These calculated values have been blurred a little, so none is exact

crystal  space group  system  functional  remark  result
HfO2  Pca21  C replacing an O atom paired with substitutional Si on the Hf sublattice  approximate HSE06  -  +1/-2 level, VBM-referenced 3.82 eV
monoclinic ZrO2  P21/c  Al_Zr-Al_Zr pair  approximate HSE06  -  position of the 0/-2 level above the VBM 2.31 eV
alpha-SnO  P4/nmm  substitutional In on the Sn sublattice paired with a vacant Sn site  approximate HSE06  -  position of the -1/-3 level above the VBM 0.58 eV
hexagonal La2O3  P-3m1  Zr on La's site next to a vacancy of La  approximate HSE06  the host may rearrange around Zr_La–v_La(+1); the host may rearrange around Zr_La–v_La(0)  transition level for +1/0 relative to the VBM 0.49 eV
silicon  -  Au at a site normally held by Si adjacent to Bi occupying one Si site  approximate HSE06  at or just beyond a band edge in HSE06  +2/+1 level, VBM-referenced -0.49 eV
α-Al2O3  -  complex of La substituting for Al and Zn occupying one Al site at nearest-neighbour separation  approximate HSE06  La_Al–Zn_Al(+3) may not be converged; the host may rearrange around La_Al–Zn_Al(+2); the host may rearrange around La_Al–Zn_Al(+3)  +3/+2 charge-state transition energy above the VBM 0.31 eV
4H-SiC  -  empty C lattice site immediately neighbouring a single S atom replacing C  approximate HSE06  -  +1/0 charge-state transition energy above the VBM 1.51 eV
alpha-quartz SiO2  -  As_Si-C_O complex  approximate HSE06  As_Si–C_O(+4) may not be converged; As_Si–C_O can rearrange into a lower defect; the host may rearrange around As_Si–C_O(+2); the host may rearrange around As_Si–C_O(+4)  (+4/+2) level measured from the valence band maximum -0.1 eV